Estimates for ideal, clean interfaces

We ran ML-estimated r2SCAN+rVV10 on TiC(100) [Fm3̄m] deposited on RuO₂(101) [P4₂/mnm] and found that its work of interfacial separation is 2.05 J m⁻².
We ran ML-estimated r2SCAN+rVV10 on Pm-3m TmTl(111) on Pnma IrGe(001) and found that its work of interfacial separation is 2.93 J m⁻².
When R-3c TeO3(0001) on R-3 ZnPdF6(0001) is calculated with ML-estimated r2SCAN+rVV10, the work of interfacial separation is 1.6 J m⁻².
We ran ML-estimated r2SCAN+rVV10 on Co₂FeAl(110) [Fm3̄m] deposited on K₂Te(110) [Fm3̄m] (remark: this method failed a lab check: work of separation) and found that its work of interfacial separation is 0.91 J m⁻².
When MgCl₂(0001) [P3̄m1] deposited on MgS(100) [Fm3̄m] is calculated with ML-estimated r2SCAN+rVV10, the work of interfacial separation is 0.21 J m⁻².
We ran ML-estimated r2SCAN+rVV10 on Sb(0001) [R3̄m] deposited on LaMg₃(100) [Fm3̄m] and found that its work of interfacial separation is 1.51 J m⁻².
We ran ML-estimated r2SCAN+rVV10 on ZrSi(001) [Cmcm] deposited on PtSe₂(0001) [P3̄m1] and found that its work of interfacial separation is 1.23 J m⁻².
We ran ML-estimated r2SCAN+rVV10 on BaAg₅(101̄0) [P6/mmm] deposited on NbAs(101) [I4₁md] and found that its work of interfacial separation is 2 J m⁻².
We ran ML-estimated r2SCAN+rVV10 on Y₅Ge₃(0001) [P6₃/mcm] deposited on NbN(101̄0) [P6̄m2] and found that its work of interfacial separation is 2.29 J m⁻².
When Sb(0001) on ZrO2(001) (baddeleyite structure) is calculated with ML-estimated r2SCAN+rVV10 (remark: this method failed a lab check: a work of adhesion's change between two substrates), the work of separation (WoS) is 0.44 J m⁻².
We ran ML-estimated r2SCAN+rVV10 on Cr(110) on Sc-ended ScB2(11−21) (aluminium diboride structure) (remark: this method has passed no lab check, and failed one on pairs that react) and found that its work of separation (WoS) is 2.7 J m⁻².
We ran ML-estimated r2SCAN+rVV10 on ZrSi₂(001) [Cmcm] deposited on Ni₃N(112̄1) [P6₃22] and found that its work of interfacial separation is 3.64 J m⁻².
When ThIr₅(0001) [P6/mmm] deposited on Ti₃InN(111) [Pm3̄m] is calculated with ML-estimated r2SCAN+rVV10, the work of interfacial separation is 6.11 J m⁻².
When Rh(111) on a Si-ended W₅Si₃(110) (W5Si3 type) substrate is calculated with ML-estimated r2SCAN+rVV10 (remark: this method has passed no lab check, and failed one on pairs that react), the work of separation (WoS) is 4.7 J m⁻².
When Ta₄AlC₃(0001) [P6₃/mmc] deposited on WS₂(0001) [P6₃/mmc] is calculated with ML-estimated r2SCAN+rVV10 (remark: this method failed a lab check: work of separation), the work of interfacial separation is 1.93 J m⁻².
We ran ML-estimated r2SCAN+rVV10 on TaAs₂(101̄) [C2/m] deposited on PdHg(101) [P4/mmm] and found that its work of interfacial separation is 1.39 J m⁻².
We ran ML-estimated r2SCAN+rVV10 on LaSb(100) [Fm3̄m] deposited on HfN(100) [Fm3̄m] and found that its work of interfacial separation is 1.42 J m⁻².
When InF₃(011̄2) [R3̄c] deposited on RuAl₂(111) [Fddd] is calculated with ML-estimated r2SCAN+rVV10, the work of interfacial separation is 2.19 J m⁻².
We ran ML-estimated r2SCAN+rVV10 on NbB(111) [Cmcm] deposited on Sn(110) [I4₁/amd] and found that its work of interfacial separation is 2.4 J m⁻².
We ran ML-estimated r2SCAN+rVV10 on ZnCr₂O₄(100) [Fd3̄m] deposited on Ba₂CaWO₆(110) [I4/m] and found that its work of interfacial separation is 2.18 J m⁻².
We ran ML-estimated r2SCAN+rVV10 on TiSi₂(010) [Fddd] deposited on SrCaSi(001) [Pnma] (remark: this method failed a lab check: work of separation) and found that its work of interfacial separation is 1.89 J m⁻².
When W(111) [Pm3̄n] deposited on InSe(0001) [R3m] is calculated with ML-estimated r2SCAN+rVV10 (remark: this method failed a lab check: work of separation), the work of interfacial separation is 2.26 J m⁻².
We ran ML-estimated r2SCAN+rVV10 on YB₆(111) [Pm3̄m] deposited on RuAl(100) [Pm3̄m] and found that its work of interfacial separation is 4.32 J m⁻².
When ScAlN₂(110) [Pmc2₁] [wurtzite (10-10)] deposited on KMgH₃(110) [Pm3̄m] is calculated with ML-estimated r2SCAN+rVV10, the work of interfacial separation is 1.34 J m⁻².
When P-6m2 ZrTe(10-11) on P-3m1 ZrSe2(0001) is calculated with ML-estimated r2SCAN+rVV10 (remark: this method failed a lab check: work of separation), the work of interfacial separation is 1.35 J m⁻².
When Fm-3m Al(110) on Fm-3m LaTe(100) is calculated with ML-estimated r2SCAN+rVV10, the work of interfacial separation is 1.06 J m⁻².
When NaF(100) [Fm3̄m] deposited on Y₆WO₁₂(112̄0) [R3̄] is calculated with ML-estimated r2SCAN+rVV10, the work of interfacial separation is 0.59 J m⁻².
When Fm-3m PaN(111) on Imm2 Cu2GeTe3(101) is calculated with ML-estimated r2SCAN+rVV10, the work of interfacial separation is 2.6 J m⁻².
We ran ML-estimated r2SCAN+rVV10 on Al(111) [Fm3̄m] deposited on PbZrO₃(011) [Pbam] (remark: this method failed a lab check: work of separation) and found that its work of interfacial separation is 1.28 J m⁻².
When Sb(0001) on a Nb₂C(011̄1) (anti-CdI2 type) substrate is calculated with ML-estimated r2SCAN+rVV10 (remark: this method has passed no lab check, and failed one on pairs that react), the work of separation (WoS) is 1.54 J m⁻².
We ran ML-estimated r2SCAN+rVV10 on FeAl₆(001) [Cmcm] deposited on Ga₂O₃(101̄1) [R3̄c] (remark: this method failed a lab check: work of separation) and found that its work of interfacial separation is 2.73 J m⁻².
When I4/mmm SrGa4(101) on P42/mnm MnO2(100) is calculated with ML-estimated r2SCAN+rVV10 (remark: this method failed a lab check: work of separation), the work of interfacial separation is 2.08 J m⁻².